{"compound": "film of Ta(110) on GaSb(100)", "method": "ML-r2SCAN+rVV10 with HSE06 band edges", "remark": "this method failed a lab check", "electron barrier [eV]": 0.59}
{"compound": "amorphous Ge12Al6Se82", "method": "ML-r2SCAN+D3", "remark": "a learned potential made the glass", "formation energy [eV/atom]": -0.12}
{"compound": "KFeGe₃O₈", "space_group": "P-1", "method": "ML-DFT-HSE06", "electronic permittivity": 2.86}
{"compound": "HfNiH₃", "space_group": "Cmcm", "method": "ML-DFT-HSE06", "predicted band gap [eV]": 0.00}